- amorphous 85.1WO<sub>3</sub>-9.2Na<sub>2</sub>O-5.7B<sub>2</sub>O<sub>3</sub> (mol%): ML-r²SCAN+rVV10 (remark: a learned potential made the glass) mass density 5.1 g/cm³
- glassy aluminum calcium oxide (Al0.86Ca0.14O1.43): ML-r²SCAN+rVV10 (remark: a learned potential made the glass) mass density 3.1 g/cm³